Rough figures, taken from calculations and perturbed at random

According to approximate HSE06, S on P's site next to a vacancy of P in zinc-blende GaP (space group F-43m) (remark: the host may rearrange around S_P–v_P(0); S_P–v_P can rearrange into a lower defect) has a transition level ε(2+/0) measured from the VBM of 0.41 eV.